Machine-learning estimates, not calculations

When a film of Zr (0001) (P6<sub>3</sub>/mmc) on WS<sub>2</sub> (0001) (P6<sub>3</sub>/mmc) is calculated with surrogate r²SCAN+rVV10 (remark: this method failed a lab check: work of separation), the work of separation is 2.4 J m⁻².

We ran surrogate r²SCAN+rVV10 on a film of Ga<sub>2</sub>Se<sub>3</sub> (010) (Cc) on Sr<sub>2</sub>GeSe<sub>4</sub> (100) (Ama2) and found that its work of separation is 0.9 J m⁻².